Machine-learning estimates, not calculations

- θ-Al2O3, P_Al substitution paired with interstitial Cr: ML-estimated HSE06 (remark: shallow levels aren't counted) ε(0/-1) referenced to the valence band edge 5.21 eV
- silicon, interstitial F atom paired with the Y-on-Si substitution at nearest-neighbour distance: estimated HSE06 (remark: shallow levels aren't counted) E(+2/+1) − E_VBM 0.23 eV
- zinc-blende GaP, fluorine replacing a phosphorus atom paired with silicon substituting for gallium: ML-HSE06 binding energy of the pair in charge state +2 -0.02 eV
- hexagonal La2O3, Cd substituting for La adjacent to a single Be atom replacing La: ML-HSE06 charge-neutral pair binding energy 0.86 eV